crystal; symmetry; system; functional; remark; result
Cs2Ag2SbAsSe6; P3; -; ML-DFT-r2SCAN; -; isotropic average of the lattice thermal conductivity tensor at 300 K without isotopic disorder (phonon Boltzmann equation, r2SCAN meta-GGA) 0.263 W/mK
GdHfTaO6; Pna21; Co on Ta's site; ML-r2SCAN with HSE06 band edges; further charges may be stable; (+1/0) donor level above the valence band 1.05 eV